ML estimates for known or invented materials.

ML-DFT (r2SCAN) run on Ra2SbO2F2 (I4/mmm) finished: wavelength of the reflectance dip = 516 nm